ML estimates for materials that may not exist.

AuGeAs (space group C2), Au/As site exchange, charge: 0 by ML-r2SCAN => energy cost of swapping two nearby atoms 1.43 eV
Ba2ZnMoO6 (space group Fm-3m), Zn and Mo on each other's sites, charge: 0 by ML-r2SCAN => energy cost of swapping two nearby atoms 3.01 eV
Ba5Sr12Ca (space group Cmmm), Ba/Ca site exchange, charge: 0 by ML-r2SCAN => energy cost of swapping two nearby atoms -0.16 eV
Mg2PN3 (space group Cmc2_1), N/P site exchange, charge: 0 by ML-r2SCAN => energy cost of swapping two nearby atoms 9.60 eV
Y2Co2In (space group Cmmm), Co/Y site exchange, charge: 0 by ML-r2SCAN => energy cost of swapping two nearby atoms 3.05 eV
Lu3Hf13Si2C12 (space group Pbcn), Lu/C site exchange, charge: 0 by ML-r2SCAN => energy cost of swapping two nearby atoms 7.47 eV
Ti2NbCo (space group P4/mmm), Ti/Co site exchange, charge: 0 by ML-r2SCAN => energy cost of swapping two nearby atoms 0.94 eV
yttrium heptatantalate (YTa7O19) (space group P-6c2), Y/Ta site exchange, charge: 0 by ML-r2SCAN => energy cost of swapping two nearby atoms 2.20 eV
Si3N (space group P-4m2), N and Si on each other's sites, charge: 0 by ML-r2SCAN => energy cost of swapping two nearby atoms 1.85 eV
MgHf2O4 (space group I4_1/a), Mg/Hf site exchange, charge: 0 by ML-r²SCAN+U => energy cost of swapping two nearby atoms 0.91 eV
LaFeP (space group P63/mmc), La and Fe on each other's sites, charge: 0 by ML-r2SCAN => energy cost of swapping two nearby atoms 4.31 eV
Li3Ca2US6 (space group C2/m), Li and U on each other's sites, charge: 0 by ML-r2SCAN => energy cost of swapping two nearby atoms 1.77 eV
C7H8O9PbS (space group P-1), Pb/H site exchange, charge: 0 by ML-r2SCAN => energy cost of swapping two nearby atoms 1.98 eV
Mg2HgSe3 (space group Pm), Hg/Mg site exchange, charge: 0 by ML-r2SCAN => energy cost of swapping two nearby atoms -0.05 eV
YMgAl (space group P-62m), Mg/Al site exchange, charge: 0 by ML-r2SCAN => energy cost of swapping two nearby atoms 1.10 eV
vanadium monoselenide (VSe) (space group P6_3/mmc), Se/V site exchange, charge: 0 by ML-r2SCAN => energy cost of swapping two nearby atoms 8.33 eV
Y4Al2GaGe3 (space group P6_3mc), Y/Ga site exchange, charge: 0 by ML-r2SCAN => energy cost of swapping two nearby atoms 3.29 eV
Mn4Fe3Ni2O12 (space group P-1), Fe/O site exchange, charge: 0 by ML-r2SCAN => energy cost of swapping two nearby atoms 6.29 eV
double perovskite Ca2GaTaO6, Ta/Ga site exchange, charge: 0 by ML-r2SCAN => energy cost of swapping two nearby atoms 1.02 eV
VTe2Pd11 (space group Pna2_1), Pd/V site exchange, charge: 0 by ML-r2SCAN => energy cost of swapping two nearby atoms 0.60 eV
schreibersite (triiron phosphide), Fe/P site exchange, charge: 0 by ML-r2SCAN => energy cost of swapping two nearby atoms 2.20 eV
La2Tb6Ru3Pt (space group Fm-3m), Ru and Tb on each other's sites, charge: 0 by ML-r2SCAN => energy cost of swapping two nearby atoms 3.27 eV
CaMg3 (space group Pm-3m), Mg and Ca on each other's sites, charge: 0 by ML-r2SCAN => energy cost of swapping two nearby atoms 0.67 eV
Y4As3N (space group P-43m), As/Y site exchange, charge: 0 by ML-r2SCAN => energy cost of swapping two nearby atoms 6.72 eV
Ti2SnSi3 (space group Pmmn), Sn and Si on each other's sites, charge: 0 by ML-r2SCAN => energy cost of swapping two nearby atoms 0.36 eV
Hf2CN (space group P4/mmm), C and N on each other's sites, charge: 0 by ML-r2SCAN => energy cost of swapping two nearby atoms 0.00 eV
NZP-type CaHf4(PO4)6, Ca/Hf site exchange, charge: 0 by ML-r2SCAN => energy cost of swapping two nearby atoms 3.32 eV
Zr2Ge3Si (space group C222_1), Ge/Si site exchange, charge: 0 by ML-r2SCAN => energy cost of swapping two nearby atoms -0.01 eV
Mg18InAg12Pd6 (space group P2_1/m), Mg/In site exchange, charge: 0 by ML-r2SCAN => energy cost of swapping two nearby atoms 0.00 eV
SrAlPt (space group P-6m2), Al/Pt site exchange, charge: 0 by ML-r2SCAN => energy cost of swapping two nearby atoms 1.31 eV
MgPd5Au2 (space group I4/mmm), Au/Pd site exchange, charge: 0 by ML-r2SCAN => energy cost of swapping two nearby atoms 0.04 eV
Ce2RhF6 (space group P4_2/mnm), Ce/Rh site exchange, charge: 0 by ML-r2SCAN => energy cost of swapping two nearby atoms 2.79 eV